Estimates, from a fitted model

# ML-estimated elastic constant C11 [GPa]; ML-estimated incompressibility [GPa]; ML-estimated volume per atom [Å³]; ML-estimated melting point [K]
Cr₁.₂Co₁.₈, 300 200 11.35 1535
B2.37Si0.63, 330 170 9.76 1859